ML estimates for possibly hypothetical materials (not simulated directly)

a 4H-SiC channel with an a-Ti$_{0.7}$Sn$_{0.3}$O$_{2}$ dielectric was studied in ML-r²SCAN with hybrid band edges (remark: a learned potential made the glass; this method failed a lab check), where its electron barrier equals -0.36 eV.